Note: every value here is a machine-learned estimate of the named method's result; none was calculated or measured. Some random noise has been added.

The segregation energy per dopant atom obtained with surrogate r2SCAN for the Al interstitial at the interface of amorphous Ho2Si2O7 on Si(001) (remark: an idealized interface; a learned potential made the glass) is -6.03 eV.
As for a complex of a single Mn interstitial and Pd occupying one Zn site at nearest-neighbour separation in ZnSe (F-43m), the pair binding energy (energy of the isolated neutral defects minus that of the neutral pair) with surrogate HSE06 comes out at 2.1 eV.
According to surrogate r2SCAN, the dopant segregation energy (best interface site relative to the semiconductor interior, negative if the interface is preferred) for one Nb atom in an interstitial position at the buried interface of Ru2P (relaxed from COD 9009203)-covered Ge(111) (remark: an idealized interface) equals -4.32 eV.
The surrogate r2SCAN functional places the relaxed separation work for the Rh(001)/ScPO4(100) (zircon structure) stack with N at a coverage of 1/2 ML between the layers (remark: not checked against measurements) at 0.2 J/m2.
Going by surrogate HSE06, the neutral-pair binding energy for the Si_Ca substitutional defect next to the Cr_Ca substitutional defect in fluorite CaF2 should be -0.3 eV.
